formula  method  unrelaxed work of adhesion [J/m²]
TiS3 monolayer/TiTe2 interface  ML-r²SCAN+rVV10  0.29
MoSe2 monolayer/Zn(10-10) interface  ML-r²SCAN+rVV10  0.43
SnSe2 monolayer/CoSi2(111) interface  ML-r²SCAN+rVV10  1.18
GeS monolayer/Cr(110) interface  ML-r²SCAN+rVV10  4.61
PtS2 monolayer/ZrN(100) interface  ML-r²SCAN+rVV10  2.12
monolayer PdS2 on Rh(110)  ML-r²SCAN+rVV10  2.54
GeS monolayer/ZrSiS interface  ML-r²SCAN+rVV10  0.32
Sb2Te3 monolayer/Pd(100) interface  ML-r²SCAN+rVV10  2.36